Machine-learning estimates, not calculations

{"formula": "Ba (110)/TiB (210) interface", "xc": "ML-predicted r²SCAN+rVV10", "remark": "this method has passed no lab check, and failed one on pairs that react", "reversible work per unit area to separate the interface into two free surfaces [J m-2]": 1.76}
{"formula": "Pm-3m SrHg(100) on P6/mmm HfB2(0001)", "xc": "ML-predicted r²SCAN+rVV10", "work per unit area to separate the interface into two free surfaces [J m-2]": 2.9}
{"formula": "RbLuO2 (0001) [R-3m]/SrMg2As2 (0001) [P-3m1]", "xc": "ML-predicted r²SCAN+rVV10", "work per unit area to separate the interface into two free surfaces [J m-2]": 0.26}
{"formula": "Ir3Si (110) [I4/mcm]/BaMg2As2 (0001) [P-3m1]", "xc": "ML-predicted r²SCAN+rVV10", "remark": "this method failed a lab check: work of separation", "work per unit area to separate the interface into two free surfaces [J m-2]": 2.84}
{"formula": "Hf2Ge (112) [I4/mcm]/Pd (111) [Fm-3m]", "xc": "ML-predicted r²SCAN+rVV10", "work per unit area to separate the interface into two free surfaces [J m-2]": 4.7}
{"formula": "Pa-3 RuTe2(100) on P-4m2 CdZnTe2(001) [zincblende (100)]", "xc": "ML-predicted r²SCAN+rVV10", "work per unit area to separate the interface into two free surfaces [J m-2]": 0.72}
{"formula": "P63mc GaN(11-20) on P21/m ZrS3(001)", "xc": "ML-predicted r²SCAN+rVV10", "work per unit area to separate the interface into two free surfaces [J m-2]": 0.33}
{"formula": "MoSi2 (101) [I4/mmm]/MnIr (112) [P4/mmm]", "xc": "ML-predicted r²SCAN+rVV10", "work per unit area to separate the interface into two free surfaces [J m-2]": 4.01}
{"formula": "ScSe (100) [Fm-3m]/CaZrO3 (100) [Pnma]", "xc": "ML-predicted r²SCAN+rVV10", "remark": "this method failed a lab check: work of separation", "work per unit area to separate the interface into two free surfaces [J m-2]": 1.01}
{"formula": "Ta5Ge3 (110) [I4/mcm]/HoHg (111) [Pm-3m]", "xc": "ML-predicted r²SCAN+rVV10", "work per unit area to separate the interface into two free surfaces [J m-2]": 3.08}
{"formula": "ZrRu (100) [Pm-3m]/Ga2O3 (10-11) [R-3c]", "xc": "ML-predicted r²SCAN+rVV10", "remark": "this method failed a lab check: work of separation", "work per unit area to separate the interface into two free surfaces [J m-2]": 3.56}
{"formula": "Si2CN4 (100) [Aea2]/RhF3 (10-14) [R-3c]", "xc": "ML-predicted r²SCAN+rVV10", "work per unit area to separate the interface into two free surfaces [J m-2]": 2.18}
{"formula": "Pt2Si (112) [I4/mmm]/Ba2Nb5O9 (001) [P4/mmm]", "xc": "ML-predicted r²SCAN+rVV10", "work per unit area to separate the interface into two free surfaces [J m-2]": 1.68}
{"formula": "P63/mmc Ti3Al(10-10) on Pnma GaO2H(100)", "xc": "ML-predicted r²SCAN+rVV10", "remark": "this method failed a lab check: work of separation", "work per unit area to separate the interface into two free surfaces [J m-2]": 3.01}
{"formula": "YMg (100) [Pm-3m]/CuAu (110) [P4/mmm]", "xc": "ML-predicted r²SCAN+rVV10", "work per unit area to separate the interface into two free surfaces [J m-2]": 3.16}
{"formula": "Ta3Al2C (110) [P4_132]/Pb3O4 (100) [Pbam]", "xc": "ML-predicted r²SCAN+rVV10", "remark": "this method failed a lab check: work of separation", "work per unit area to separate the interface into two free surfaces [J m-2]": 3.8}
{"formula": "P3121 IrGe4(10-10) on I4/mcm Co2B(101)", "xc": "ML-predicted r²SCAN+rVV10", "work per unit area to separate the interface into two free surfaces [J m-2]": 3.26}
{"formula": "P213 RhSi(100) on Fm-3m Co(100)", "xc": "ML-predicted r²SCAN+rVV10", "work per unit area to separate the interface into two free surfaces [J m-2]": 3.68}
{"formula": "Ir (001)/Ru-terminated RuSi (111) interface", "xc": "ML-predicted r²SCAN+rVV10", "remark": "this method has passed no lab check, and failed one on pairs that react", "reversible work per unit area to separate the interface into two free surfaces [J m-2]": 4.42}
{"formula": "Pm-3m PdCu3(110) on Pm-3m HfRu(110)", "xc": "ML-predicted r²SCAN+rVV10", "work per unit area to separate the interface into two free surfaces [J m-2]": 4.06}
{"formula": "Ga2Te5 (121) [I4/m]/AgGaS2 (101) [I-42d]", "xc": "ML-predicted r²SCAN+rVV10", "work per unit area to separate the interface into two free surfaces [J m-2]": 0.65}
{"formula": "P63/mmc Zr(0001) on Fmmm Rb2P3(111)", "xc": "ML-predicted r²SCAN+rVV10", "remark": "this method failed a lab check: work of separation", "work per unit area to separate the interface into two free surfaces [J m-2]": 2.11}
{"formula": "Li2CeP2 (10-11) [P-3m1]/AgCu2PS4 (010) [Pmn2_1]", "xc": "ML-predicted r²SCAN+rVV10", "work per unit area to separate the interface into two free surfaces [J m-2]": 0.63}
{"formula": "V (100) [Im-3m]/AuZn (100) [Pm-3m]", "xc": "ML-predicted r²SCAN+rVV10", "work per unit area to separate the interface into two free surfaces [J m-2]": 3.52}
{"formula": "Ni(111) on Li2O(111) (antifluorite structure)", "xc": "ML-predicted r²SCAN+rVV10", "remark": "this method failed a lab check: a work of adhesion's change between two substrates", "reversible work per unit area to separate the interface into two free surfaces [J m-2]": 0.73}
{"formula": "Pm-3m SrHg(100) on I4/mmm Pt2Si(100)", "xc": "ML-predicted r²SCAN+rVV10", "work per unit area to separate the interface into two free surfaces [J m-2]": 2.55}
{"formula": "Mo2GaC (10-12) [P6_3/mmc]/NbRu (101) [P4/mmm]", "xc": "ML-predicted r²SCAN+rVV10", "work per unit area to separate the interface into two free surfaces [J m-2]": 4.45}
{"formula": "CaF2 (110) [Fm-3m]/RuS2 (100) [Pa-3]", "xc": "ML-predicted r²SCAN+rVV10", "work per unit area to separate the interface into two free surfaces [J m-2]": 0.51}
{"formula": "Ta2GaC (0001) [P6_3/mmc]/Bi2Te2S (0001) [R-3m]", "xc": "ML-predicted r²SCAN+rVV10", "remark": "this method failed a lab check: work of separation", "work per unit area to separate the interface into two free surfaces [J m-2]": 2.24}
{"formula": "VNi3 (101) [I4/mmm]/YB4 (100) [P4/mbm]", "xc": "ML-predicted r²SCAN+rVV10", "work per unit area to separate the interface into two free surfaces [J m-2]": 3.65}
{"formula": "FeRh (110) [Pm-3m]/FePt (101) [P4/mmm]", "xc": "ML-predicted r²SCAN+rVV10", "work per unit area to separate the interface into two free surfaces [J m-2]": 4.29}
{"formula": "Al (001)/TaB (101) interface", "xc": "ML-predicted r²SCAN+rVV10", "remark": "this method has passed no lab check, and failed one on pairs that react", "reversible work per unit area to separate the interface into two free surfaces [J m-2]": 3.11}